Estimates from a network trained on simulations for materials that may not exist (not simulated directly).

Formula & Space group & Theory & C13 [GPa] \\
\hline
Mg$_2$InZn$_2$ & P6$_3$/mmc & ML-DFT-r2SCAN & 33 \\
La12Y6Ge5As10Se3 & P-1 & ML-r²SCAN+rVV10 & 44 \\
Rh$_{14}$Sn$_3$Nb$_5$TaZr$_9$ & F222 & ML-DFT-r2SCAN & 141 \\
GaZn$_7$Al$_{16}$La$_8$ & P$\bar{6}$m2 & ML-DFT-r2SCAN & 42 \\